Output of a DFT surrogate for possibly hypothetical materials (not calculations)

ZnNiBi4Pd7Pt (space group P212121)
functional: ML-r²SCAN
ΔH_f: -0.2 eV/atom

amorphous silicon aluminum oxynitride (Si0.74Al0.26O0.896N0.649)
functional: ML-r²SCAN+rVV10
remark: a learned potential made the glass
per-atom formation energy: -2.1 eV/atom